Learned estimates of DFT results for real and hypothetical materials

Calculations on Gd2SiO4(CN2) [P21/c, No. 14] with ML-DFT-r2SCAN yield a density-of-states mass md* for holes of 4.7 m_0. Calculations on AgAuCl6 [C2/m, No. 12] with ML-r2SCAN+rVV10 yield a density-of-states mass md* for holes of 2.88 m_0. With ML-r2SCAN+rVV10, we obtain for TaNbO4F2 [Pnma, No. 62] a density-of-states mass md* for holes of 6.4 m_0. With ML-DFT-r2SCAN, we obtain for Ca3CrTa3N8 [R-3m] a density-of-states mass md* for holes of 1.79 m_0. Calculations on Li2CdVF6 [R3, No. 146] with ML-r2SCAN+U yield a density-of-states mass md* for holes of 28.9 m_0. Calculations on KBa3GeSe3 [I-43m, No. 217] with ML-DFT-r2SCAN yield a density-of-states mass md* for holes of 8.2 m_0. With ML-DFT-r2SCAN, we obtain for Sc6ZrSi2S14 [P3] a density-of-states mass md* for holes of 8.5 m_0. Calculations on C21H13N3O2 [P-1, No. 2] with ML-r2SCAN+rVV10 yield a density-of-states mass md* for holes of 7.6 m_0.